A fitted model's guesses (not simulated directly):

Compound & Symmetry & Method & Remark & Result \\
\hline
GaH$_{3}$ & Cmcm & ML-r²SCAN & without LO-TO splitting & highest Γ-point phonon frequency 2292 cm^-1 \\
SiGe (110)/CoSn$_{2}$ interface & - & ML-r²SCAN with HSE06 band edges & this method failed a lab check & Φ$_{Bn}$ 0.76 eV \\
amorphous Si59Ge41 oxide & - & ML-r²SCAN+rVV10 & a learned potential made the glass & gravimetric density 2.80 g/cm3 \\
C$_{30}$H$_{22}$N$_{2}$O$_{2}$S$_{4}$ & P$\bar{1}$ & ML-r²SCAN & - & ion-clamped dielectric constant (r²SCAN) 3.41 \\
junction between Ba$_{0.5}$Pb$_{0.5}$HfO$_{3}$ and BaSnO$_{3}$, coherently strained to (001)-oriented KTaO$_{3}$ & - & an ML model of a dielectric-dependent hybrid + spin-orbit coupling & this method failed a lab check & CBO (second layer relative to the first layer) -1.36 eV \\
SrRhGe$_{3}$ & I4mm & ML-r²SCAN & - & incompressibility 89 GPa \\
Y$_{6}$Zn$_{4}$AgAu$_{7}$(401) slab & Cm & ML-r²SCAN & - & WF 3.58 eV \\
CuHf$_{2}$O$_{5}$ & P2$_{1}$/c & ML-r²SCAN+U+rVV10 & - & modulus of rigidity 76 GPa \\